Learned estimates of DFT results for known or invented materials (not calculations):

[ML-r2SCAN] amorphous Ti63Si21Ta16 oxide (remark: a learned potential made the glass): formation energy = -2.86 eV atom⁻¹
[ML-r2SCAN] SrAg10Zn2 [Fmmm], (011) surface: surface energy γ = 0.92 J m⁻²
[ML-r2SCAN] ErAs on diamond(111): interface energy E_int = 3.67 J m⁻²
[ML-r2SCAN] amorphous tin zirconium silicon oxide (Zr/(Sn+Zr+Si) = 0.27, Si/(Sn+Zr+Si) = 0.11) (remark: a learned potential made the glass): dielectric constant κ (static) = 15.0
[ML-HSE06] LaMgTiN3 [C2/c]: predicted band-gap energy = 2.23 eV
[ML-RPBE] CaIn2Ga [P4/mmm], (201) facet: E_ads of CH3 (RPBE) = 0.96 eV
[ML-r2SCAN+rVV10] Sr12Ca4BiS3Se10 [Pm]: bulk modulus B = 46.0 GPa
[ML-r2SCAN+rVV10 with HSE06 band edges] Ag2InAlSe4 [I-4], silver vacancy (remark: further charges may be stable): charge-state transition level (-1/0) referenced to the VBM = 0.07 eV
[ML-r2SCAN] inverse spinel NiCo2O4 [Imma]: bulk modulus B = 211 GPa
[ML-r2SCAN] CsKAl6O4N4 [C222]: static k value = 9.2
[ML-r2SCAN+rVV10 with HSE06 band edges] cubic RbF(100) on tetragonal Cu2ZnSiTe4(001): Ev(film) - Ev(substrate) = -4.44 eV
[ML-r2SCAN] olivine-type Ca2SnS4, (001) facet: ionization energy = 5.83 eV
[ML-r2SCAN] MgSe [P63]: static k value = 6.6
[ML-r2SCAN] Cs6Ag [I4/mmm], (110) facet: surface energy γ = 0.07 J m⁻²
[ML-r2SCAN+rVV10 with HSE06 band edges] interface between Ag(111) and Na2O(111) (antifluorite structure): barrier height ΦBn = 2.49 eV
[ML-r2SCAN+rVV10] Cs3Sb2I9 [P-3m1]: electron effective mass = 0.34 mₑ